Surrogate-model predictions

| formula | theory | ideal work of separation (W_sep) [J m⁻²] |
|---|---|---|
| Al (111) [Fm-3m] deposited on Bi₂Ir₂O₇ (100) [Fd-3m] | ML-r²SCAN+rVV10 | 3.13 |
| P63mc CdBr2(0001) on Pnma Sr3SiO(100) | ML-r²SCAN+rVV10 | 0.67 |